* P63/m Ba4Ta2O9(0001) on Pca21 HfO2(110): ML-r2SCAN+rVV10 with HSE06 band edges valence-band edge of the film above that of the substrate 0.2 eV
* film of I-42d CaGeN2(001) on F-43m BN(110): ML-r2SCAN+rVV10 with HSE06 band edges valence-band edge of the film above that of the substrate 0.7 eV
* film of Fm-3m LiCl(100) on Pna21 MgSiN2(010): ML-r2SCAN+rVV10 with HSE06 band edges valence-band edge of the film above that of the substrate -1.8 eV
* P63cm YInO3(11-20) on P-3m1 La2O3(01-11): ML-r2SCAN+rVV10 with HSE06 band edges valence-band edge of the film above that of the substrate -0.4 eV
* R-3m Sb2Te3(0001) on P-3m1 CaMg2As2(0001): ML-r2SCAN+rVV10 with HSE06 band edges valence-band edge of the film above that of the substrate -0.4 eV
* film of R-3m Sr3V2O8(0001) on Pmn21 Ag3PS4(110): ML-r2SCAN+rVV10 with HSE06 band edges valence-band edge of the film above that of the substrate -1.4 eV
* film of P-3m1 MgBr2(0001) on I-42d CuInS2(101), coincidence cell 2: ML-r2SCAN+rVV10 with HSE06 band edges valence-band edge of the film above that of the substrate -2.1 eV
* Imma SiB3(110) on P63mc GaN(11-20): ML-r2SCAN+rVV10 with HSE06 band edges valence-band edge of the film above that of the substrate 1.1 eV
* film of Cmc21 SrBi2Ta2O9(100) on I4/mcm SrS2(100): ML-r2SCAN+rVV10 with HSE06 band edges valence-band edge of the film above that of the substrate -2.7 eV
* C2/m Sb2AsS2(20-1) on F-43m InP(100): ML-r2SCAN+rVV10 with HSE06 band edges valence-band edge of the film above that of the substrate 0.4 eV
* film of I-42d AgInTe2(001) on P42/nmc ZrO2(101): ML-r2SCAN+rVV10 with HSE06 band edges valence-band edge of the film above that of the substrate 3.1 eV
* P63mc BeO(11-20) on Fm-3m KBr(100): ML-r2SCAN+rVV10 with HSE06 band edges valence-band edge of the film above that of the substrate -1.4 eV